Rough figures, taken from calculations and perturbed at random.

Here the valence band offset of the bottom layer with respect to the top layer for a vertical MoSeS/MoTeSe heterostructure of monolayers (remark: this method failed a lab check: barrier for holes) is given by approximate r2SCAN+rVV10 with HSE06 band edges as about 0.36 eV.
The complex binding energy (neutral pair from neutral constituents, energy released on pairing) that approximate HSE06 assigns to the Ge_Ga–Sn_Ga pair in alpha-GaN is about -0.34 eV.
Turning to a vertical CdCl2/PbI2 heterostructure of monolayers (remark: this method failed a lab check: barrier for holes), the approximate r2SCAN+rVV10 with HSE06 band edges valence band offset of the bottom layer with respect to the top layer amounts to about 1.8 eV.
The electron Schottky barrier that approximate r2SCAN with HSE06 band edges assigns to a Re3B/Si(001) stack (remark: this method failed its lab check) is about -0.2 eV.
For the S–vacancy pair moving on the O sublattice in wurtzite BeO (P63mc, 2+ charge state), approximate HSE06 gives the maximum E_saddle among steps that move the dopant as about 0.8 eV.
What does approximate r2SCAN give for the energy with respect to the main interfacial site when substituting for gallium in the fourth atomic layer of GaAs of Al- or Ga-site Sc at the AlAs-on-GaAs(001) interface (1.56×10¹⁴ cm⁻²)? about 0.1 eV.
For the La_Al–V_O pair in alpha-Al2O3, the approximate HSE06 complex binding energy (EF = Ev + Eg/2, energy released on pairing) is 2.31 eV.
Method: approximate HSE06; property: complex binding energy (neutral pair from neutral constituents, energy released on pairing); structure: the Ga_Zr–Y_Zr pair in monoclinic ZrO2 (remark: the host may rearrange around Ga_Zr–Y_Zr(0)); value: 1.7 eV.
For a system consisting of Cr migration by the vacancy mechanism in Nb (Im-3m, bcc, on Nb's site, paired with a vacancy of Nb), the approximate r2SCAN binding energy of the solute-vacancy pair (positive when bound) is about 0.24 eV.
Our approximate r2SCAN (VASP, relaxed) estimate of the electron barrier height shift for an amorphous Ti0.50(Si,Ge)0.50 contact on Si0.5Ge0.5 (sample 16) with B next to 3 Ti, 2 Ge and 4 Si atoms at void site 2 of the film is about 0.0 eV.
Here the electron barrier height shift for substitutional B on Ge site 6 (1 Ti, 1 Ge and 2 Si neighbors) in plane 1 of the amorphous Ti0.50(Si,Ge)0.50/Si0.5Ge0.5 contact (wide sample 6) is given by approximate r2SCAN (VASP, relaxed) as 0.1 eV.
Note on the Li_Al–Y_Al pair in wurtzite AlN (P63mc): transition level ε(-2/-1) measured from the VBM with approximate HSE06 is about 2.3 eV.
Entry for Mg on Ga's site next to a vacancy of N in wurtzite GaN (P63mc): approximate HSE06 complex binding energy (neutral pair from neutral constituents, energy released on pairing) = about 3.53 eV.
With the approximate r2SCAN with HSE06 band edges functional, the electron Schottky barrier for a PtGa2/ZnTe(001) stack (remark: this method failed a lab check: a barrier's change between two contacts on one III–V crystal; this method failed a lab check: a barrier's change between two nitrides or other such compounds on Si or Ge) works out to about 1.34 eV.
At the approximate HSE06 + SOC level, the electron barrier height shift for the B-for-Si substitution in layer 2 of a-Hf0.50Si0.50/Si interface sample 3 (site 4, NN: 2 Hf + 4 Si) is about 0.1 eV.
Next is crystalline MoW in contact with Al2O3, with 4.5 O/nm² at the interface (remark: a learned potential made the glass), where approximate r2SCAN puts the work of separation with slabs frozen at the interface geometry at about 2.3 J m⁻².
